* Cs₂Sb₄S₇ (P2₁/c, monoclinic): ML-r²SCAN+rVV10 m_h 2.27 m_0
* La₅O₄(SO₃)₂Br₃ (P1̄, triclinic): ML-r2SCAN m_h 5.1 m_0
* Tl(0001)–InTaO₄(1̄11) interface: ML-r²SCAN+rVV10 with HSE06 band edges n-type Schottky barrier 1.86 eV
* CaZr₀.₅Hf₀.₅O₃–BiScO₃ heterointerface, pseudomorphic on LaGa₀.₂₅Sc₀.₇₅O₃(001): an ML model of a dielectric-dependent hybrid + spin-orbit coupling (remark: this method failed a lab check) hole barrier from CaZr₀.₅Hf₀.₅O₃ into BiScO₃ -1.33 eV